{"compound": "ordered WGe0.25Si1.75", "space_group": "P4mm", "method": "ML-r²SCAN", "states at Fermi level with spin-orbit coupling [per eV per atom]": 0.102}
{"compound": "CsLiMgS2", "space_group": "I-4m2", "method": "ML-r2SCAN shifted to the HSE06 gap", "refractive index at 589 nm (along c)": 2.01}